| crystal | method | remark | result |
|---|---|---|---|
| GaAs/Zn₀.₅₆₂₅Cd₀.₄₃₇₅S₀.₉₃₇₅Te₀.₀₆₂₅ interface, (001) orientation, at the in-plane lattice constant of GaAs | ML-HSE06 + SOC | this method failed a lab check | hole barrier from the first layer into the second 1.12 eV |
| amorphous P-B-O-N (cation ratio P:B = 83:17, N/(N+O) = 0.76) | ML-r2SCAN+rVV10 | a learned potential made the glass | Young's modulus 158 GPa |